Estimates, from a fitted model

For each compound: ML-estimated shear modulus G [GPa]; ML-estimated Debye temperature [K]; ML-estimated melting point [kelvin]; ML-estimated thermal conductivity [W/(m K)]
SrLiF3 | 47 470 1239 3.51
orthorhombic Cu2SiH2S5 (space group Imm2) | 20 309 828 1.78
Ba0.92Ni4Sb6.4Si5.6 | 48 328 1200 14.2
K2O5 | 9 249 607 1.31
SrAl2As2O7 | 27 359 1404 2.18
SrLa2Al2O7 | 100 552 2085 3.87
FeNi2 | 80 451 1661 131
Nb4.77Te3.98Se0.02 | 42 257 1771 4.75